Approximate values: calculated results with some random noise added.

What does approximate HSE06 give for the (0/+) charge transition level above the VBM of a scandium–lanthanum defect pair (Sc_Hf–La_Hf) in polar orthorhombic hafnium dioxide (Pca21) (remark: the host may rearrange around La_Hf–Sc_Hf(+1); the host may rearrange around La_Hf–Sc_Hf(0))? 0.07 eV.
The approximate r2SCAN prediction for the change in the band discontinuities ΔE_v and ΔE_c (In0.5Al0.5P minus In0.5Ga0.5P) of substitutional As on the P site at the In0.5Al0.5P/In0.5Ga0.5P(001) interface (0.78 × 10¹⁴ atoms per square centimeter) is about 0.02 eV.
Here the diffusion activation energy for Si migration by the vacancy mechanism in W (Im-3m, bcc, on W's site, paired with a vacancy of W) is given by approximate r2SCAN as about 5.30 eV.
The approximate HSE06 functional places the complex binding energy (neutral defects, positive means attraction) for a sulfur–germanium defect pair (S_C–Ge_Si) in 4H-silicon carbide (P63mc) at -0.05 eV.
When a Σ7(123) grain boundary in Mo with C at interstitial site 1 is treated with approximate r2SCAN, the ΔE_seg per defect is about -1.83 eV.
The approximate r2SCAN result for the work of separation with slabs frozen at the interface geometry of crystalline Ti3ZrC4/a-HfO2, with 7 O/nm² at the interface (remark: a learned potential made the glass) is 3.2 J/m2.
Q: What is the approximate r2SCAN Gibbs free energy of grain boundary segregation for Au alloyed with Ca (T = 900 K)? A: about -0.41 eV.
Here the CBM of BiPO4 relative to AlAs for P3121 BiPO4(10-10) on F-43m AlAs(110) is given by approximate r2SCAN+rVV10 with HSE06 band edges as 0.5 eV.
With exchange and correlation described by approximate r2SCAN+rVV10 with HSE06 band edges, the CBM of In2Se3-oct relative to PtO2 for In2Se3-oct on PtO2 is about -0.71 eV.
Q: What is the approximate r2SCAN solute segregation energy ΔE_seg referenced to a bulk-like site in Si for substitutional Sn on Ge or Si sites at the Si0.5Ge0.5/Si(001) interface (0.84 × 10¹⁴ atoms per square centimeter) (remark: the alloy is an ordered stand-in)? A: 0.00 eV.
Property: complex binding energy (E_F at midgap, positive means attraction); system: a titanium–tin defect pair (Ti_In–Sn_In) in bixbyite indium sesquioxide; approximate HSE06 value: about -0.56 eV.
